Machine-learning estimates, not calculations

Within surrogate HSE06, Sc on C's site next to Sn on C's site in 4H-SiC (remark: shallow levels aren't counted) is found to have a thermodynamic +2/+1 level above the valence band of 0.64 eV.
A tantalum atom occupying a zirconium site beside tantalum in place of one hafnium atom in Hf0.5Zr0.5O2 in hafnia's polar orthorhombic form, with Hf and Zr in alternate (001) planes was studied in ML-predicted HSE06 (remark: shallow levels aren't counted), where its -1/-3 level relative to the VBM equals 5.08 eV.
Substitutional Zn on the Y site as a nearest neighbour of an interstitial C atom in cubic Y2O3 (space group Ia-3) was studied in ML-predicted HSE06 (remark: shallow levels aren't counted), where its transition level above valence band (+3/+1) equals 2.64 eV.
A single N vacancy as a nearest neighbour of the N monovacancy in wurtzite GaN was studied in estimated HSE06 (remark: shallow levels aren't counted), where its energy of the +1/0 transition above the valence band top equals 2.48 eV.
The Ta_Hf-Cu_i pair in polar orthorhombic HfO2 (space group Pca21) was studied in estimated HSE06 (remark: shallow levels aren't counted), where its +3/+2 level, VBM-referenced equals 2.04 eV.
Within ML-predicted HSE06, the first-neighbour pair formed by substitutional Cu on the Si site and O on the Si sublattice in diamond cubic Si (space group Fd-3m) (remark: shallow levels aren't counted) is found to have a transition level above valence band (+1/0) of 0.21 eV.
Within ML-estimated HSE06, Be at a site normally held by Si and As substituting for Si side by side in α-quartz SiO2 (remark: shallow levels aren't counted) is found to have a +1/0 thermodynamic level (from VBM) of 1.06 eV.
A complex of Mg at a Zr site and Sn on the Zr site in monoclinic ZrO2 was studied in estimated HSE06 (remark: shallow levels aren't counted), where its thermodynamic charge transition level (-2/-4) from the valence band equals 4.45 eV.